Note: every value here is a machine-learned estimate of the named method's result; none was calculated or measured. Some random noise has been added.

Next is a film of CuPd(110) on Hf-ended orthorhombic perovskite-type SrHfO3(101) with 8.3e14 atoms/cm² of Zr at the interface (remark: this method failed a lab check: a work of adhesion's change between two substrates), where ML-predicted r2SCAN+rVV10 puts the film-substrate work of separation (including relaxation, with the impurity remaining on the surface where it is more stable) at about 2.7 J/m2.
Result for a substitutional Ge atom at the buried interface of TiB2-covered Si(111) (remark: an idealized interface), ML-predicted r2SCAN level, segregation energy (dopant energy at the best interface site minus that inside the semiconductor): about -0.1 eV.
[ML-predicted r2SCAN] The relaxed film-substrate work of separation for MoN-ended MoN(11-20) (δ-MoN structure) covered first with 3.6 atoms/nm² of Ti and then with Au(111) (remark: not checked against measurements) is 2.2 J/m2.
Using ML-predicted HSE06, we find that the binding energy for an extra Zn atom between lattice sites directly beside Fe occupying one Si site in SiGe (remark: all defects neutral) is 2.35 eV.
For the segregation energy per dopant atom for the ErSi (CrB type)/Ge(001) heterointerface hosting the As_Ge substitutional defect (remark: an idealized interface), the ML-predicted r2SCAN value is about -1.0 eV.
Note that the ML-predicted r2SCAN dopant segregation energy (positive if the dopant prefers the semiconductor interior to every interface site) for Ga substituting for Si sitting between the Hf film and the Si(110) surface (remark: an idealized interface) is about -1.29 eV.
Checked the ML-predicted HSE06 pair binding energy for a complex of interstitial vanadium and substitutional Ti at nearest-neighbour separation in Ge (remark: all defects neutral) and got 1.49 eV.
We consider Sc2O3(110) (bixbyite structure) covered first with 9.5 Zr atoms per square nanometre and then with Ba(110) (remark: not checked against measurements), for which the ML-predicted r2SCAN film-substrate work of separation (including relaxation, with the impurity remaining on the surface where it is more stable) is about 1.5 J/m2.
